Machine-learning estimates, not calculations

Compound & Symmetry & Case & Functional & Remark & Transition level ε(+1/0) measured from the VBM [eV] \\
\hline
wurtzite gallium nitride & P6$_{3}$mc & W–P complex (WGa–PN) & estimated hybrid DFT (HSE06) & shallow levels aren't counted & 2.81 \\